Machine-learning estimates, not calculations

Task: estimate the ML-r2SCAN+rVV10 result for the Pm-3m ScRh3 (100)/P63/mmc Tc (10-11) interface.
Answer: work per unit area to separate the interface into two free surfaces 5.45 J/m^2

Task: estimate the ML-r2SCAN+rVV10 result for the I4/mcm V5Si3 (101)/Pm-3m RuAl (100) interface.
Answer: work per unit area to separate the interface into two free surfaces 5.67 J/m^2

Task: estimate the ML-r2SCAN+rVV10 result for the P42/mnm Ti2N (110)/R-3m Bi (01-12) interface.
Answer: work per unit area to separate the interface into two free surfaces 2.87 J/m^2

Task: estimate the ML-r2SCAN+rVV10 result for the P63/mmc AuSn (10-10)/P42/mmc PtS (101) interface (remark: this method failed a lab check: work of separation).
Answer: work per unit area to separate the interface into two free surfaces 1.29 J/m^2

Task: estimate the ML-r2SCAN+rVV10 result for the Pm-3m TaIr3 (110)/Cmcm TaB (010) interface.
Answer: work per unit area to separate the interface into two free surfaces 5.7 J/m^2

Q: What does ML-r2SCAN+rVV10 give for Cmcm BaPd(010) on P6/mmm NbB2(10-11)?
A: The work per unit area to separate the interface into two free surfaces is 1.44 J/m^2.

Q: What does ML-r2SCAN+rVV10 give for the Pbam Y4C5 (010)/Fd-3m Bi2Ru2O7 (111) interface?
A: The work per unit area to separate the interface into two free surfaces is 3.81 J/m^2.

Q: What does ML-r2SCAN+rVV10 give for the C2/m TaSb2 (20-1)/P43212 ZnP2 (001) interface (remark: this method failed a lab check: work of separation)?
A: The work per unit area to separate the interface into two free surfaces is 0.62 J/m^2.

Q: What does ML-r2SCAN+rVV10 give for the R-3m Bi3Se4 (0001)/R-3 BiI3 (01-12) interface (remark: this method failed a lab check: work of separation)?
A: The work per unit area to separate the interface into two free surfaces is 0.2 J/m^2.

Task: estimate the ML-r2SCAN+rVV10 result for the Fm-3m TaN (100)/R-3m KPrTe2 (10-14) interface (remark: this method failed a lab check: work of separation).
Answer: work per unit area to separate the interface into two free surfaces 0.93 J/m^2

Q: What does ML-r2SCAN+rVV10 give for the I4/mcm W5Si3 (100)/I4/mmm Pa (101) interface?
A: The work per unit area to separate the interface into two free surfaces is 3.96 J/m^2.

Q: What does ML-r2SCAN+rVV10 give for Fm-3m HfC(100) on P4/nmm PrOBr(001) (remark: this method failed a lab check: work of separation)?
A: The work per unit area to separate the interface into two free surfaces is 0.34 J/m^2.

Q: What does ML-r2SCAN+rVV10 give for the P-3m1 Pd3P2S8 (0001)/P63/mmc Sc2O2S (0001) interface?
A: The work per unit area to separate the interface into two free surfaces is 0.16 J/m^2.

Task: estimate the ML-r2SCAN+rVV10 result for the Pnma PdGe (111)/Fm-3m Li2S (111) interface (remark: this method failed a lab check: work of separation).
Answer: work per unit area to separate the interface into two free surfaces 0.88 J/m^2

Task: estimate the ML-r2SCAN+rVV10 result for Pnma PdGe(111) on P63/mmc PtSb(10-10).
Answer: work per unit area to separate the interface into two free surfaces 1.6 J/m^2

Q: What does ML-r2SCAN+rVV10 give for the P4/nmm ZrSiS (001)/I41/amd YSi2 (001) interface?
A: The work per unit area to separate the interface into two free surfaces is 0.48 J/m^2.

Task: estimate the ML-r2SCAN+rVV10 result for the Pm-3m CsCl (110)/I-42d MgSiAs2 (101) interface.
Answer: work per unit area to separate the interface into two free surfaces 0.55 J/m^2

Q: What does ML-r2SCAN+rVV10 give for the Pnma HfSi (210)/Im-3m Na (110) interface?
A: The work per unit area to separate the interface into two free surfaces is 0.97 J/m^2.

Task: estimate the ML-r2SCAN+rVV10 result for Pnma GdScO3(100) on Cmcm Sr2Ta2O7(010).
Answer: work per unit area to separate the interface into two free surfaces 1.39 J/m^2

Q: What does ML-r2SCAN+rVV10 give for the P21/m MoTe2 (001)/Fd-3m LaMg2 (111) interface?
A: The work per unit area to separate the interface into two free surfaces is 1.47 J/m^2.

Task: estimate the ML-r2SCAN+rVV10 result for the Fm-3m LaS (100)/P21/c Ag2SiS3 (001) interface (remark: this method failed a lab check: work of separation).
Answer: work per unit area to separate the interface into two free surfaces 0.82 J/m^2

Task: estimate the ML-r2SCAN+rVV10 result for the Cc Cu2SiS3 (010)/I41/amd TiO2 (101) interface.
Answer: work per unit area to separate the interface into two free surfaces 1.29 J/m^2

Task: estimate the ML-r2SCAN+rVV10 result for the Fm-3m Cu (100)/Fm-3m SrCl2 (111) interface (remark: this method failed a lab check: work of separation).
Answer: work per unit area to separate the interface into two free surfaces 0.47 J/m^2

Task: estimate the ML-r2SCAN+rVV10 result for the Pm-3m VTc (111)/P63/m Sr3GaN3 (0001) interface (remark: this method failed a lab check: work of separation).
Answer: work per unit area to separate the interface into two free surfaces 3.34 J/m^2